- rhombohedral BaRaNi$_{7}$F$_{18}$ (R3m): ML-HSE06 electronic permittivity 2.45
- La2Zr3O9 (C2/m): ML-r2SCAN electronic permittivity 4.61
- monoclinic CrSi$_{2}$B$_{2}$O$_{10}$ (C2): ML-r2SCAN electronic permittivity by r2SCAN 3.06
- orthorhombic InGa$_{3}$Se$_{5}$ (I2$_{1}$2$_{1}$2$_{1}$): ML-r2SCAN electronic permittivity 7.76
- triclinic Sr$_{10}$Ca$_{3}$Mg$_{2}$As$_{10}$ (P$\bar{1}$): ML-r2SCAN and r2SCAN+rVV10 electronic permittivity 7.63
- hexagonal CsZnF$_{3}$ (P6$_{3}$/mmc): ML-HSE06 electronic permittivity 2.35
- orthorhombic CsRaNaHg$_{2}$Se$_{3}$ (Cmme): ML-r2SCAN and r2SCAN+rVV10 electronic permittivity 5.59
- Nb2Ni2InSb (I-42d): ML-HSE06 electronic permittivity 23.2
- monoclinic Ba$_{3}$Sn$_{2}$P$_{4}$ (P2$_{1}$/c): ML-HSE06 electronic permittivity 8.7
- monoclinic ordered Mg$_{0.25}$Zn$_{0.75}$O (Cm): ML-r2SCAN electronic permittivity by r2SCAN 3.81
- BiVO4 (P-1): ML-HSE06 electronic permittivity 5.10
- cubic Sn$_{3}$P$_{4}$ (P$\bar{4}$3m): ML-r2SCAN electronic permittivity by r2SCAN 12.4
- CaGe2(BO3)2 (R-3): ML-HSE06 electronic permittivity 3.18
- orthorhombic TmOF (Fddd): ML-HSE06 electronic permittivity 3.02
- Na2Zn3CdGa2Te8 (P1): ML-r2SCAN electronic permittivity by r2SCAN 6.96
- hexagonal Lu$_{2}$ZnNi$_{2}$TeO$_{9}$ (P6$_{3}$mc): ML-r2SCAN electronic permittivity 4.33
- triclinic TlVTeO$_{6}$ (P$\bar{1}$): ML-HSE06 electronic permittivity 4.30
- thortveitite-type Mn$_{2}$As$_{2}$O$_{7}$: ML-HSE06 electronic permittivity 3.26
- orthorhombic GaPO$_{4}$ (P222$_{1}$): ML-r2SCAN electronic permittivity by r2SCAN 2.45
- Ba2GdYF10 (P-31m): ML-PBEsol+U electronic permittivity 2.53
- Ca3FeRhO6 (R-3c): ML-r2SCAN+U and HSE06 electronic permittivity 4.59
- tetragonal CuAlSi$_{2}$As$_{4}$ (P$\bar{4}$2m): ML-r2SCAN electronic permittivity by r2SCAN 12.7
- monoclinic FrTiSe$_{2}$ (C2/c): ML-r2SCAN electronic permittivity by r2SCAN 4.66
- tetragonal Ba$_{2}$CaF$_{6}$ (I4/mmm): ML-HSE06 electronic permittivity 2.25